formula & space group & case & theory & remark & result \\
\hline
TaB$_{2}$(0001)/CrN(100) contact & - & - & ML-r2SCAN+rVV10 with HSE06 band edges & this method failed a lab check & hole barrier height 1.2 eV \\
GaAu3O6 & C2/m & - & ML-r2SCAN & - & phonon cutoff frequency 754 cm-1 \\
LaB$_{6}$(111)/CaS(100) contact & - & - & ML-r2SCAN+rVV10 with HSE06 band edges & this method failed a lab check & hole barrier height 2.2 eV \\
Ca$_{2}$CoSi$_{2}$Pd$_{6}$Rh & I23 & - & ML-r2SCAN & - & stiffness matrix element C$_{11}$ 182 GPa \\
RbF & Fm-3m & - & ML-r2SCAN shifted to the HSE06 gap & - & absorption coefficient at 589 nm from direct transitions 0 per μm \\
AlRhW3S8 & R3m & - & ML-r2SCAN shifted to the HSE06 gap & - & refractive index for 589 nm light polarised normal to the c axis 4.1 \\
ZrV$_{2}$O$_{6}$ & Cmc2$_{1}$ & - & ML-r2SCAN+U & - & magnetisation μ$_{0M}$ 0.11 T \\
Bi$_{2}$PdHfSe$_{6}$ & P2$_{1}$/c & - & ML-r2SCAN+rVV10 shifted to the HSE06 gap & - & birefringence value (Δn) at λ = 589 nm 0.9 \\
Ba$_{2}$Th$_{3}$P$_{4}$ & R-3m & - & ML-r2SCAN & - & average volume per atom 31 Å3/atom \\
C$_{18}$H$_{13}$ISe & P-1 & - & ML-r2SCAN+rVV10 & - & energy of cohesion 5.2 eV per atom \\
Ba$_{3}$Ni$_{2}$Au & P4/mmm & - & ML-r2SCAN & - & optical reflectivity R at 550 nm 48 % \\
CdGa4P4Se & R3m & at 300 K & ML-r2SCAN & - & percentage of κ$_{lat}$ carried by phonon coherences 1 \\